Rough figures, taken from calculations and perturbed at random

[approximate r²SCAN] La2O3 [P-3m1], Ga migration by the interstitial mechanism, hexagonal, charge +3 (remark: The lowest form's or the saddle's largest moves, in the smaller cell and then in HSE06, add up to over 0.8 Å, so HSE06's value is less sure): (0 0 1) in-plane migration barrier = 1.03 eV